ML-r2SCAN+rVV10 predicts that BaBiO6TeTl (space group P4/nmm) has a formation energy of -1.7 eV per atom.
ML-r2SCAN meta-GGA predicts that AgBaGeNaS4 (space group I-4) has a formation energy of -1.2 eV per atom.